Properties predicted by machine learning for possibly hypothetical materials.

ML-r²SCAN+rVV10 predicts that the monoclinic MgV2O6(10-1)/cubic SrTiO3(100) interface, lattice match 2 (remark: this method failed a lab check) has a work of interfacial separation of 1.15 J/m^2. ML-r²SCAN+rVV10 predicts that the monoclinic HfS3(001)/rhombohedral MgPdF6(01-12) interface (remark: this method failed a lab check) has a work of interfacial separation of 0.25 J/m^2.